Approximate values from a learned model

Calculations on Na2CdSiS4 (space group I-42m, No. 121) with ML-DFT (r2SCAN) yield an optical dielectric constant of 4.39. With ML-r2SCAN+rVV10, we obtain for a (0001)-oriented CoCuSb2 surface (space group P-3m1, No. 164) a specific surface energy of 1.21 J/m2. Calculations on a-SnO2-WO3-SiO2 (molar ratio 58:25:17) with ML-DFT (r2SCAN) (remark: a learned potential made the glass) yield a zero-frequency dielectric constant of 11.3. Calculations on the B6As(0001)/Cr2O3(0001) heterointerface with ML-r2SCAN+rVV10 with HSE06 band edges yield a VBO (B6As − Cr2O3) of 1.45 eV. Calculations on crystalline Au3Mo deposited on amorphous SiO2 with ML-DFT (r2SCAN) (remark: a learned potential made the glass; this method failed a lab check) yield an effective workfunction Φ_eff of 4.73 eV. With ML-r2SCAN+rVV10, we obtain for the Ru5Si3(100)/AlAs(110) interface (remark: this method failed a lab check) a work per unit area to separate the interface into two free surfaces of 2.77 J/m2. With ML-DFT (r2SCAN), we obtain for Li2Sn(OH)6 (space group P21/c, No. 14) (remark: without LO-TO splitting) a maximum zone-center phonon frequency (no LO-TO splitting) of 3716 cm⁻¹. With ML-r2SCAN+rVV10, we obtain for Ni(111) in contact with TiSi(110) (FeB structure) (remark: this method failed a lab check) a reversible work per unit area to separate the interface into two free surfaces of 3.84 J/m2.